Surrogate-model predictions

We ran ML-estimated r²SCAN+rVV10 on P-43n Ag3PO4(110) with a P6_3/mmc Mo2GaC(0001) overlayer (remark: this method failed a lab check: work of separation) and found that its work of separation W_sep is 2.9 J/m^2.
When Pbam Bi2Al4O9(010) on Pnma NaMgF3(001) is calculated with ML-estimated r²SCAN+rVV10, the work of separation W_sep is 0.3 J/m^2.
We ran ML-estimated r²SCAN+rVV10 on P4/nmm LaOF(100) with a R-3m Bi(0001) overlayer (remark: this method failed a lab check: work of separation) and found that its work of separation W_sep is 0.4 J/m^2.
When P6_3/mmc YCuO2(11-22) with a Fm-3m CaSe(100) overlayer is calculated with ML-estimated r²SCAN+rVV10, the work of separation W_sep is 0.9 J/m^2.